# Neural-network predictions for real and hypothetical materials

Q: What does ML-r²SCAN with hybrid band edges give for the WS2 monolayer–a-Ta0.9In0.1O2.4 interface (remark: a learned potential made the glass; this method failed a lab check)?
A: The electron injection barrier is 0.7 eV.

Q: What does ML-r²SCAN with HSE06 band edges give for an YB12/Ga2AsSb(001) stack (remark: this method failed a lab check)?
A: The n-type Schottky barrier is 0.1 eV.

Task: estimate the ML-r2SCAN meta-GGA result for Y5Si2Te in I4/mcm.
Answer: Drude plasma energy ħΩ_p 1.9 eV

Q: What does ML-r²SCAN+rVV10 with HSE06 band edges give for a film of Ta(110) on PbF2(110)?
A: The n-type Schottky barrier is 2.2 eV.

Q: What does ML-RPBE give for the (01-12) surface of KRb3Cr6O20 in P3121?
A: The DFT-RPBE adsorption energy E_ads of H is -0.8 eV.

Q: What does ML-r²SCAN+U, with HSE06's ε∞ give for Al2Fe3Si3O12 in Ia-3d?
A: The static ε_r is 14.

Task: estimate the ML-r²SCAN+rVV10 on a learned potential's paths result for rubidium vacancy (V_{Rb}) diffusion in ErRbS2 in P63/mmc (ion charge: 1, path: the easiest).
Answer: activation barrier for hopping 0.6 eV

Q: What does ML-r2SCAN meta-GGA give for the neutral nitrogen vacancy in PdV2N in P63/mmc (N-rich)?
A: The E_form is 3.4 eV.

Q: What does ML-r²SCAN+U give for Ca4Zn4Co7PdF32 in P21/c?
A: The formation energy is -2.8 eV atom⁻¹.

Q: What does an ML model of a learned potential give for amorphous Sr43Si38Y19 oxide?
A: The mass density is 3.9 g/cm³.

Q: What does ML-r2SCAN meta-GGA give for W3Rh3AgNi9Cu3 in Cmm2?
A: The Drude plasma energy ħΩ_p is 2.9 eV.

Q: What does ML-r2SCAN meta-GGA give for Ta0.48Ti0.21Nb0.19Si0.12O2.34 glass (remark: a learned potential made the glass)?
A: The DC dielectric constant is 18.

Task: estimate the ML-r2SCAN meta-GGA result for the (2-1-14) surface plane of Ga4BaO7 in P-31c (from the bulk band edges).
Answer: ionisation energy 7.0 eV

Q: What does ML-r²SCAN and r²SCAN+rVV10 give for SnGe2O5 in Cmmm?
A: The static ε_r is 24.

Q: What does ML-HSE06 hybrid DFT give for IrSnP in P21/c?
A: The estimated E_g is 0.0 eV.

Q: What does ML-r2SCAN meta-GGA give for La0.38Si0.31Ta0.31O1.97 glass (remark: a learned potential made the glass)?
A: The E_form is -3.3 eV atom⁻¹.

Task: estimate the ML-r²SCAN+rVV10 with HSE06 band edges result for an aluminum-for-beryllium substitution in BeAg2SiTe4 in I-4 (optimal growth conditions for forming the defect) (remark: further charges may be stable).
Answer: formation energy with the Fermi level at midgap 0.7 eV

Task: estimate the ML-r2SCAN meta-GGA result for GaPtLa2 in P21/m.
Answer: estimated E_g 0.0 eV

Q: What does ML-r²SCAN with HSE06 band edges give for a Mg3La/InAlP2(110) stack (remark: this method failed a lab check)?
A: The n-type Schottky barrier is 0.9 eV.

Q: What does ML-r²SCAN with HSE06's shift give for yttrium boron oxynitride glass (Y0.78B0.22O0.913N0.391) (remark: a learned potential made the glass; this method failed a lab check)?
A: The estimated optical band gap (Tauc) is 3.7 eV.

Task: estimate the ML-r2SCAN meta-GGA result for SmRbP4O12 in P21/c.
Answer: conduction-band effective mass 0.5 m_0

Q: What does ML-r²SCAN+rVV10 give for MnTl2Te2 in Ibam?
A: The formation energy is -0.4 eV atom⁻¹.

Task: estimate the ML-r²SCAN+rVV10 result for the (210) surface plane of Cu3P4S3Br3 in Pnma.
Answer: specific surface energy 0.2 J/m2

Task: estimate the ML model of a dielectric-dependent hybrid with spin–orbit coupling result for the La0.5Bi0.5Al0.75Sc0.25O3–PbTiO3 heterointerface on PbTiO3(001) (remark: this method failed a lab check).
Answer: ΔE_v (La0.5Bi0.5Al0.75Sc0.25O3 relative to PbTiO3) -0.8 eV